ML-G0W0 with spin-orbit coupling predicts that Li3Sm4Cu3S9 in Fddd (remark: 4f levels left out) has an estimated band gap of 2.1 eV.